# Machine-learning estimates for materials that may not exist (not first-principles results)

Calculations on single-layer Bi₂Se₃ contacted by Tl(0001) with ML-r²SCAN+rVV10 with HSE06 band edges (remark: this method failed a lab check) yield a Schottky barrier to the conduction band of -0.9 eV.

Calculations on amorphous Ti57Tm25W18 oxide with ML-r²SCAN+rVV10 (remark: a learned potential made the glass) yield a gravimetric density of 5.9 g cm⁻³.

With ML-r²SCAN+rVV10, we obtain for amorphous Ge₂₂In₂₅S₂₆Te₂₇ (remark: a learned potential made the glass) a Young's modulus (Y) of 32 GPa.

Calculations on the In_Sn defect in In₂Sn₂O₇ (Fd-3m, No. 227) (at the defect's most favorable μ limit) with ML-r²SCAN with HSE06 band edges (remark: further charges may be stable) yield a formation energy (E_F = E_g/2) of 2.0 eV.

With ML-r²SCAN with HSE06 band edges, we obtain for NbGe2 on CdTe(110) (remark: this method failed a lab check) a Schottky barrier to the conduction band of 0.2 eV.

Calculations on TaZr₂Se₄Th₂ (R3m, No. 160) with ML-r²SCAN+rVV10 yield a ħω_p of 3.0 eV.

With ML-DFT (r2SCAN), we obtain for YBiIr₂O₇ (Imma, No. 74) a bulk modulus B_0 of 208 GPa.

With ML-DFT (r2SCAN), we obtain for BeB2O4 (I-42d) an enthalpy of formation of -2.7 eV atom⁻¹.

With ML-r²SCAN with HSE06 band edges, we obtain for the Li_Mg defect in magnesium orthotellurate (R-3, No. 148) (at the defect's most favorable μ limit) (remark: further charges may be stable) a formation energy (E_F = E_g/2) of 0.7 eV.

Calculations on CaYNiCoO₆ (Pc, No. 7) with ML-r²SCAN+U, averaged at 300 K yield an average effective mass of holes of 1.2 m_0.

Calculations on Zr₇Rh₄Au₇ (P-31m, No. 162) with ML-DFT (r2SCAN) yield an enthalpy of formation of -0.7 eV atom⁻¹.

With ML-DD-RSH-CAM, we obtain for the V_S defect in Nb₃Cd₂S₅ (I-43m, No. 217) (remark: further charges may be stable) an E(+1/0) - E_VBM of 0.3 eV.

With ML-DFT (PBEsol), we obtain for Zn₅O₅N (C2/m, No. 12) an electron-phonon resistivity at 300 K of 52 μΩ·cm.

With ML-DFT (r2SCAN), we obtain for a (10-10) slab of Ta₂TiN (P6₃/mmc, No. 194) an E_vac − E_F of 4.2 eV.

With ML-r²SCAN+rVV10, we obtain for glassy Zn–Ga–In–O (17.4 at.% Zn, 13.5 at.% Ga, 12.6 at.% In and 56.5 at.% O) (remark: a learned potential made the glass) a formation energy per atom of -1.8 eV atom⁻¹.

With ML-r²SCAN+rVV10 with HSE06 band edges, we obtain for hexagonal Ru(10-11)/tetragonal Ba₂ZnN₂(001) (remark: this method failed a lab check) a Schottky barrier to the conduction band of 0.6 eV.

With ML-r²SCAN+rVV10, we obtain for amorphous Sc₀.₄₇Hf₀.₄Ta₀.₁₃O₁.₈₃ (remark: a learned potential made the glass) a gravimetric density of 7.0 g cm⁻³.

Calculations on a (1 0 1) slab of BaHf(PO₄)₂ (C2/m, No. 12) (from the bulk band edges) with ML-DFT (r2SCAN) yield an ionization potential (IP) of 7.8 eV.

Calculations on the junction between InₓGa₁₋ₓP (x = 0.125) and In₀.₁₂₅Al₀.₈₇₅As₀.₄₃₇₅P₀.₅₆₂₅ on GaAs(001) with ML-HSE06 with spin–orbit coupling (remark: this method failed a lab check) yield a hole barrier from the first layer into the second layer of 0.4 eV.

With ML-r²SCAN+rVV10, we obtain for an orthorhombic Cu₂HgSiS₄(110)/6H SiC(10-10) stack (remark: this method failed a lab check) an ideal work of separation (W_sep) of 1.7 J m⁻².

Calculations on amorphous Al62Si33Ti5 oxide with ML-DFT (r2SCAN) (remark: a learned potential made the glass) yield a predicted energy gap including band tails of 3.3 eV.

Calculations on BaCu₂ (P6/mmm, No. 191) with ML-r²SCAN+rVV10 yield a bulk modulus B_0 of 46 GPa.

With ML-DFT (r2SCAN), we obtain for Sr₃CaNb₂O₉ (P-3m1, No. 164) (remark: without LO-TO splitting) a highest-frequency Γ mode without LO–TO splitting of 852 cm-1.

Calculations on ZnAlPSe (R3m, No. 160) with ML-r²SCAN+rVV10 (remark: without LO-TO splitting) yield a highest-frequency Γ mode without LO–TO splitting of 433 cm-1.

With ML-r²SCAN+rVV10, we obtain for amorphous Ge₀.₉Sb₀.₁ (remark: a learned potential made the glass) a formation energy per atom of 0.2 eV atom⁻¹.

With ML-r²SCAN+U, we obtain for beta-Na₂NpO₄ a bulk modulus B_0 of 62 GPa.

Calculations on a cubic V(110)/cubic Ag₂MoO₄(110) stack with ML-r²SCAN+rVV10 (remark: this method failed a lab check) yield an ideal work of separation (W_sep) of 4.1 J m⁻².

With ML-DFT (r2SCAN), we obtain for La3ZnAl (Cmcm) a ħω_p of 2.8 eV.

Calculations on a (1 1 1) slab of Ti₂BN (Cmcm, No. 63) with ML-r²SCAN+rVV10 yield a surface energy of 2.4 J m⁻².

With ML-r²SCAN+rVV10, we obtain for CdGaAsS (R3m, No. 160) a bulk modulus B_0 of 68 GPa.

Calculations on W vacancy migration in MgNb₅WO₁₆ (Pmn2₁, No. 31) (ion charge: 1, path: the easiest) with ML-HSE06 on a learned potential's paths yield a migration barrier of 2.5 eV.

Calculations on Fe on Y's site in YAl3(BO3)4 (R32) with ML-r²SCAN with HSE06 band edges (remark: further charges may be stable) yield an acceptor ionization energy (0/−1) of 3.4 eV.